{"compound": "orthorhombic InNi2PaPr", "space_group": "Fmmm", "system": "(111) facet", "method": "ML-DFT (r2SCAN)", "surface energy σ [J/m²]": 1.26}
{"compound": "Ge(110) with a Cr overlayer", "method": "ML-DFT (r2SCAN)", "interface energy per unit area [J/m²]": 1.44}
{"compound": "triclinic O28SiTi7V8", "space_group": "P1", "method": "ML-hybrid DFT (HSE06)", "high-frequency relative permittivity": 4.43}
{"compound": "a-Se-S-Ga-Sb (30 at.% S, 20 at.% Ga and 13 at.% Sb, balance Se)", "method": "ML-r2SCAN+rVV10", "remark": "a learned potential made the glass", "tensile modulus [GPa]": 24.9}
{"compound": "orthorhombic Au3Rh5Zr2", "space_group": "Cmc21", "system": "(010) facet", "method": "an ML model of the study of adsorption in HSE06 (starting from r2SCAN's structures)", "adsorption energy E_ads of CO calculated with the HSE06 hybrid functional [eV]": -1.00}
{"compound": "Ac2Be3CS2N4", "space_group": "P-1", "system": "(001) surface", "method": "ML-DFT (r2SCAN)", "surface energy σ [J/m²]": 0.69}
{"compound": "Ba10ZnTe2N3", "space_group": "P4mm", "method": "ML-DFT (r2SCAN)", "remark": "without LO-TO splitting", "ω_max(Γ) [cm⁻¹]": 337}
{"compound": "junction between β-Al0.75In0.25GaO3 and β-Al1.5In0.5O3, (001) orientation, at the in-plane lattice constant of β-Al0.75Ga1.25O3", "method": "an ML model of a dielectric-dependent hybrid with spin–orbit coupling", "remark": "this method failed a lab check", "electron barrier from β-Al0.75In0.25GaO3 into β-Al1.5In0.5O3 [eV]": 0.34}
{"compound": "Mg2RhAuSb2", "space_group": "I-42d", "system": "(116) surface", "method": "ML-DFT (r2SCAN)", "surface energy σ [J/m²]": 0.97}
{"compound": "Bi2GeO5", "space_group": "Cmc21", "method": "ML-hybrid DFT (HSE06)", "remark": "without LO-TO splitting", "ω_max(Γ) [cm⁻¹]": 873}
{"compound": "orthorhombic AgMgNiSn6Zr5", "space_group": "Imm2", "method": "ML-DFT (r2SCAN)", "shear modulus [GPa]": 56}
{"compound": "monoclinic Nb2PdTe5", "space_group": "C2/m", "method": "ML-DFT (r2SCAN)", "ΔH_f [eV atom⁻¹]": -0.50}
{"compound": "orthorhombic MgMoOsZn", "space_group": "Pmn21", "method": "ML-DFT (r2SCAN)", "B_0 [GPa]": 169}
{"compound": "InGaAs2(001) with a HfW2 overlayer", "method": "ML-DFT (r2SCAN)", "interface energy per unit area [J/m²]": 0.47}
{"compound": "tetragonal AlCdNaS4Zn", "space_group": "I-4", "system": "neutral S vacancy, sulfur-rich environment", "method": "ML-DFT (r2SCAN)", "energy of formation [eV]": 3.49}
{"compound": "amorphous Ta94Y6 oxide", "method": "ML-DFT (r2SCAN)", "remark": "a learned potential made the glass", "low-frequency dielectric constant": 19.1}